Machine-learning estimates (not first-principles results)

an ML model of a dielectric-dependent hybrid + spin-orbit coupling run on β-Al1.25In0.25Ga0.5O3/β-Al0.75In0.25GaO3 on β-Ga2O3(001) (remark: this method failed a lab check) finished: Ec(β-Al0.75In0.25GaO3) - Ec(β-Al1.25In0.25Ga0.5O3) = -0.22 eV
ML-r²SCAN+U run on BiYF6 (space group R-3) (remark: without LO-TO splitting) finished: highest optical phonon frequency at Γ = 545 1/cm
ML-r²SCAN+rVV10 with HSE06 band edges run on AgIn3As2Te2 (space group P-4m2), V_Te center, growth conditions most conducive to defect formation (remark: further charges may be stable) finished: formation energy (EF = Eg/2) = 1.64 eV
ML-r²SCAN+rVV10 run on K6Np2Sn3PbSe3S9 (space group P-42m) finished: predicted VBM–CBM gap = 0.81 eV
ML-r²SCAN+rVV10 run on Fm-3m ScS(100) on Pnma YScO3(110) (remark: this method failed a lab check) finished: interfacial work of separation = 1.27 J m-2
ML-r²SCAN run on Li2CuVSe4 (space group P-42m), (110) facet finished: ionisation energy = 4.58 eV
ML-r²SCAN run on Li6Zr6HBr18 (space group P1), V_Zr⁰ center, Zr-rich finished: ΔEf = 1.49 eV
ML-r²SCAN run on crystalline SrZrN2 on amorphous Al2O3 (remark: a learned potential made the glass) finished: unrelaxed W_sep = 2.02 J m-2
ML-r²SCAN, quasi-harmonic to first order run on Hf6Mn5Ge3N14 (space group P3) finished: mean linear thermal expansion coefficient at 300 K from r2SCAN = 6.7 ppm/K
ML-r²SCAN+rVV10 run on In2Sb2O5I2 (space group P2) finished: formation energy per atom = -1.39 eV atom⁻¹
ML-r²SCAN run on CuAuNb2Se4 (space group P-3m1) finished: predicted VBM–CBM gap = 0.00 eV
ML-r²SCAN+U run on Na32Mn7GaO32 (space group P1) finished: CBM effective mass = 16.0 m₀